Machine-learning estimates, not calculations

According to estimated HSE, a Nb–H defect pair (Nb_Si–H_i) in Si2N2O [No. 36] has a binding energy (positive if they attract) (Nb_Si(+1) + H_i(+1) → Nb_Si–H_i(+2)) of -0.46 eV.
At the ML-estimated r²SCAN level, diffusion of interstitial Mn in SiC [No. 186] (4H, net charge 0) shows a migration barrier of 2.51 eV.